1. Yb3Si5 contact to c-BN(001): ML-r2SCAN interfacial energy γ 3.73 J m-2
2. VPd3 on AlGaN2(0001): ML-r2SCAN interfacial energy γ 1.40 J m-2
3. YGa6 contact to AlGaAs2(001): ML-r2SCAN interfacial energy γ 0.10 J m-2
4. Ti3Pd5 contact to O-terminated diamond(001): ML-r2SCAN interfacial energy γ -4.25 J m-2